At the ML-r2SCAN level, amorphous (Sc2O3)0.389(ZrO2)0.306(SiO2)0.306 (remark: a learned potential made the glass) shows a zero-frequency dielectric constant of 16.1. According to ML-r2SCAN, amorphous B39Si28Sr20Al13 oxynitride with 51% N (remark: a learned potential made the glass) has a zero-frequency dielectric constant of 8.1.